Estimates for ideal, clean interfaces

Task: estimate the estimated r²SCAN+rVV10 result for P6_3/mcm Hf5Ge3(0001) with a P6_3/mmc RhTe(10-11) overlayer.
Answer: work of separation 3.4 J/m²

Task: estimate the estimated r²SCAN+rVV10 result for R-3m RbLaS2(10-11) with an Im-3m W(100) overlayer (remark: this method failed a lab check: work of separation).
Answer: work of separation 1.28 J/m²

Task: estimate the estimated r²SCAN+rVV10 result for Fm-3m TiN(100) with a P6_3/mmc Ho(10-10) overlayer.
Answer: work of separation 2.42 J/m²

Q: What does estimated r²SCAN+rVV10 give for I4_1md TaP(001) with an I4/mmm NbGa3(112) overlayer?
A: The work of separation is 4.41 J/m².

Task: estimate the estimated r²SCAN+rVV10 result for Pnma Co2Si(100) with a P4/mbm YB4(001) overlayer.
Answer: work of separation 4.62 J/m²

Q: What does estimated r²SCAN+rVV10 give for I4/mmm WSi2(001) on Fd-3m YRh2(100)?
A: The work of separation is 4.33 J/m².

Task: estimate the estimated r²SCAN+rVV10 result for I41/amd LuVO4(100) on P-3m1 Ac2O3(0001).
Answer: work of separation 1.36 J/m²

Task: estimate the estimated r²SCAN+rVV10 result for Pm-3m ScAl3(111) with a P6_3/mmc Zr3Al3C5(0001) overlayer.
Answer: work of separation 2.65 J/m²